Machine-learning estimates, not calculations

[estimated HSE06] 4H-SiC [P63mc], F on Si's site next to Zn on C's site: binding energy (energy released on pairing) for (F_Si-Zn_C)³⁻ from F_Si⁻ + Zn_C²⁻ = 2.04 eV
[estimated HSE06] 2H-MoS₂ [P6₃/mmc], As–Ti defect pair (As_S–Ti_Mo): binding energy (energy released on pairing) for (As_S-Ti_Mo)²⁻ from As_S⁻ + Ti_Mo⁻ = -0.27 eV
[estimated HSE06] hexagonal La₂O₃ [P3̄m1], N–Sc defect pair (N_O–Sc_La): binding energy (energy released on pairing) for (N_O-Sc_La)³⁺ from N_O³⁺ + Sc_La⁰ = 0.97 eV
[estimated HSE06] beta-Ga₂O₃, N–Cl defect pair (N_O–Clᵢ): binding energy (energy released on pairing) for (N_O-Clᵢ)⁻ from N_O⁻ + Clᵢ⁰ = 0.39 eV
[ML-HSE06] wurtzite BeO [P63mc], Ag on Be's site next to Na on Be's site: binding energy (energy released on pairing) for (Ag_Be-Na_Be)⁺ from Ag_Be⁺ + Na_Be⁰ = 0.74 eV
[ML-predicted HSE06] monoclinic ZrO₂ [P2₁/c], In–Sr defect pair (In_Zr–Sr_Zr): binding energy (energy released on pairing) for (In_Zr-Sr_Zr)⁻ from In_Zr⁻ + Sr_Zr⁰ = 0.7 eV
[surrogate HSE06] InGaZnO4 [P2/m], Cd on In's site next to a vacancy of Zn, an ordered alloy: binding energy (energy released on pairing) for neutral defects = 1.21 eV
[ML-predicted HSE06] beta-Si₃N₄, Ga–S defect pair (Ga_N–S_N): binding energy (energy released on pairing) for E_F at the CBM = -0.17 eV
[ML-HSE06] sinoite (Si₂N₂O), As–Cd defect pair (As_Si–Cd_Si): binding energy (energy released on pairing) for E_F at the VBM = 0.18 eV
[ML-estimated HSE06] diamond cubic Si, Cl–O defect pair (Cl_Si–Oᵢ): binding energy (energy released on pairing) for E_F at the CBM = 0.81 eV
[estimated HSE06] alpha-Ge, Bi–Zn defect pair (Bi_Ge–Zn_Ge): binding energy (energy released on pairing) for (Bi_Ge-Zn_Ge)⁻ from Bi_Ge⁺ + Zn_Ge²⁻ = 0.8 eV
[surrogate HSE06] wurtzite GaN [P63mc], In on Ga's site next to Ni on Ga's site: binding energy (energy released on pairing) for neutral defects = 0.03 eV
[ML-estimated HSE06] argutite (GeO₂), Na–Na defect pair (Na_Ge–Na_Ge): binding energy (energy released on pairing) for (Na_Ge-Na_Ge)⁻ from Na_Ge⁻ + Na_Ge⁰ = 2.31 eV
[estimated HSE06] rhombohedral LaAlO₃ [R3̄c], As–C defect pair (As_O–C_La): binding energy (energy released on pairing) for (As_O-C_La)²⁺ from As_O⁺ + C_La⁺ = 2.39 eV
[surrogate HSE06] bixbyite In₂O₃, Ga–vacancy defect pair (Ga_In–V_In): binding energy (energy released on pairing) for (Ga_In-V_In)³⁻ from Ga_In⁰ + V_In³⁻ = 0.13 eV
[ML-predicted HSE06] ZB GaAs, Ta–Zn defect pair (Ta_Ga–Zn_Ga): binding energy (energy released on pairing) for neutral defects = 1.29 eV